| compound | space group | system | functional | remark | result |
|---|---|---|---|---|---|
| Cs2AlGaTe4 | Cc | - | ML-HSE | - | predicted bandgap 2.38 eV |
| a-Si0.59Hf0.37Mg0.04O1.96 | - | - | ML-r2SCAN+rVV10 | a learned potential made the glass | Young modulus 83 GPa |
| Sr2MgSb2 | No. 139 | - | ML-r²SCAN | - | valence-band hole effective mass 0.43 m0 |
| amorphous SiO2/HfO2 with an oxide layer of 50% Lu and 50% Tc | - | - | ML-r²SCAN | a learned potential made the glass; this method failed a lab check; the HfO2 is largely crystalline | Vth shift -0.193 V |
| lutetium trifluoride | No. 176 | - | ML-HSE | - | electronic contribution to the dielectric constant 2.38 |
| Nb3SeI3Br4 | No. 166 | - | ML-r2SCAN+rVV10 | - | shear modulus G 17.1 GPa |
| calcium selenate | No. 63 | (100)-oriented surface | an ML model of the study of adsorption in HSE06+D4 (starting from r2SCAN+rVV10's structures) | - | adsorption energy ΔE_H calculated with HSE06+D4 0.53 eV |
| C10H6AgNO2 | P-1 | - | ML-HSE | - | predicted bandgap 3.11 eV |
| TiIr/AlSb(001) Schottky contact | - | - | ML-r2SCAN with HSE06 band edges | this method failed a lab check | Ec − EF at the interface 0.92 eV |
| LaLuNb6O12 | P21/c | - | ML-r2SCANh | - | static dielectric constant 19.8 |
| Fe8NiRh3 | No. 123 | (001)-oriented surface | ML-r²SCAN | - | γ_surf 2.43 J/m2 |
| Er4N2Se2O | No. 12 | - | ML-r²SCAN | - | electron effective mass 0.85 m0 |
| ScCu4Ru | No. 162 | - | ML-r²SCAN | - | ħω_p 3.65 eV |
| BAlSb2 | No. 115 | substitutional O impurity at the Sb site, in the growth that favours it most | ML-r2SCAN+rVV10 with HSE06 band edges | further charges may be stable | formation energy with the Fermi level at midgap 3.86 eV |
| KZnScS3 | Cmcm | - | ML-r2SCAN and r2SCAN+rVV10 | - | static dielectric constant 12.7 |
| amorphous P58Ir23Y19 oxynitride with 47% N | - | - | ML-r²SCAN | a learned potential made the glass | total dielectric constant (electronic + ionic) 11.1 |
| SrTi2O5 | Pnma | O vacancy, in the growth that favours it most | ML-r2SCAN with HSE06 band edges | further charges may be stable | formation energy with the Fermi level at midgap -1.41 eV |
| NbPt2/InGaAs2(001) Schottky contact | - | - | ML-r²SCAN | - | interface energy 1.07 J/m2 |
| CeSc8Os3Cl24 | No. 12 | - | ML-r2SCAN+rVV10 | - | valence-band hole effective mass 10.3 m0 |
| Be7O6S | No. 173 | - | ML-r2SCAN+rVV10 | - | valence-band hole effective mass 2.05 m0 |
| a-Y0.52Nb0.48O1.98 | - | - | ML-r2SCAN+rVV10 | a learned potential made the glass | Young modulus 99 GPa |
| AgNiV2O6 | No. 65 | (041)-oriented surface | ML-r²SCAN | - | γ_surf 0.58 J/m2 |
| Sn2PoSe2S4 | R3m | - | ML-HSE | - | predicted bandgap 1.14 eV |
| K2CuO2 | Immm | neutral O vacancy, O-rich | ML-r²SCAN | - | defect formation energy 2.92 eV |
| amorphous Lu32Al30O23P15 oxide | - | - | ML-r2SCAN+rVV10 | a learned potential made the glass | Young modulus 98 GPa |
| Mo3O7N | Amm2 | - | ML-r²SCAN | - | bulk elastic modulus 210 GPa |
| ordered BeTe0.8S0.2 | No. 119 | (001)-oriented surface, from the bulk band edges | ML-r2SCAN+rVV10 | - | VBM depth below vacuum 5.24 eV |
| Cu24PtSn3Mo4Se32 | No. 8 | - | ML-HSE | - | predicted bandgap 0.24 eV |
| In0.375Ga0.625As0.3125P0.6875/In0.3125Al0.6875P heterojunction on a (001) GaAs substrate | - | - | ML-HSE06+SOC | this method failed a lab check | ΔEc (second layer relative to the first layer) -0.05 eV |
| BaSrInTaO6 | No. 146 | - | ML-HSE | - | predicted bandgap 5.69 eV |
| Bi2CuMoO6 | No. 5 | - | ML-r2SCAN+U | - | valence-band hole effective mass 2.86 m0 |
| a-As9In28Se63 | - | - | ML-r²SCAN | a learned potential made the glass | total dielectric constant (electronic + ionic) 17.7 |